These calculated values have been blurred a little, so none is exact

monoclinic HfO2, substitutional In on the Hf sublattice paired with the O vacancy / approximate HSE06 / complex binding energy with E_F at the conduction band's bottom 1.63 eV